Rough figures, taken from calculations and perturbed at random.

The pairing energy (neutral pair from neutral constituents, > 0 is attractive) for a P_Se-P_Se pair in 2H-tungsten diselenide (remark: P_Se–P_Se(0) has its parts in two layers), according to approximate HSE06, is 0.5 eV.
The approximate HSE06 prediction for the pairing energy (neutral pair from neutral constituents, > 0 is attractive) of Mn on Ga's site next to a vacancy of N in wurtzite GaN (P63mc) is 2.49 eV.
Approximate HSE06 predicts the metastable (3−/4−) thermodynamic transition level above the valence band edge for an Oᵢ-Mg_Si pair in beta-silicon nitride (remark: the host may rearrange around Mg_Si–O_i(-4); Mg_Si–O_i(-4) may not be converged; Mg_Si–O_i can rearrange into a lower defect) to be about 2.95 eV.
For a system consisting of Sn incorporated on Ge or Si sites at the boundary between the Ge layer and the underlying Si(110) (2D concentration of 0.8×10¹⁴ atoms per cm²), the approximate r2SCAN interfacial segregation energy (Ge bulk reference) is -0.02 eV.
